# Surrogate-model predictions for known or invented materials

| crystal | functional | interface energy E_int [J m-2] |
|---|---|---|
| Re on AlGaSb2(001) | ML-r²SCAN | 1.3 |
| AlAs(001) covered by Ca5Si3 | ML-r²SCAN | -0.5 |
| Zn on 3C-SiC(001) | ML-r²SCAN | 1.7 |
| Si(100) covered by TiCu2Al, with Ag segregated at the interface | ML-r²SCAN | 1.0 |
| GaAs(110) covered by TiAl | ML-r²SCAN | 0.4 |
| Cd2SeTe(110) covered by PdPb2 | ML-r²SCAN | 0.4 |
| AlGaAs2(001) covered by HfOs | ML-r²SCAN | 1.1 |
| Mo3Si on InAlAs2(001) | ML-r²SCAN | 1.5 |
| GaN(0001) covered by NbPd3 | ML-r²SCAN | 1.5 |
| GaAs(110) covered by Ir2P | ML-r²SCAN | 0.9 |
| Ge(110) covered by Ta3Au | ML-r²SCAN | 0.8 |
| AlAs(001) covered by ZrSi2 | ML-r²SCAN | 0.3 |
| NbSi2 on O-terminated diamond(111) | ML-r²SCAN | -3.4 |
| V3Si on GaSb(110) | ML-r²SCAN | 1.2 |
| diamond(110) covered by Ti2N | ML-r²SCAN | 3.7 |
| Ga2AsSb(110) covered by Hf5Ge3 | ML-r²SCAN | 0.5 |
| InAlP2(001) covered by RhGa | ML-r²SCAN | 0.8 |
| BeTe(110) covered by ScIn3 | ML-r²SCAN | 0.2 |
| CdTe(110) covered by TiCu2Al | ML-r²SCAN | 0.9 |
| IrSn2 on 4H-SiC(000-1) | ML-r²SCAN | 1.5 |
| GaP(110) covered by Ta | ML-r²SCAN | -0.1 |
| Si(100) covered by EuSi2, with Te segregated at the interface | ML-r²SCAN | 1.0 |
| Si(111) covered by Rh3Te2, with Ga segregated at the interface | ML-r²SCAN | -0.7 |
| CdSe(10-10) covered by V | ML-r²SCAN | 0.2 |
| diamond(111) covered by Hf2Ga3 | ML-r²SCAN | 3.1 |
| YIn3 on Si(001) | ML-r²SCAN | 0.7 |
| YAs on 4H-SiC(0001) | ML-r²SCAN | 2.1 |
| diamond(111) covered by ZrB2 | ML-r²SCAN | 3.8 |
| AlN(10-10) covered by Ti2N | ML-r²SCAN | 1.6 |
| CdZnTe2(001) covered by ScPd3 | ML-r²SCAN | 0.4 |
| YIn3 on GaAs(001) | ML-r²SCAN | 0.1 |
| ZnO(0001) covered by NbPd3 | ML-r²SCAN | 0.8 |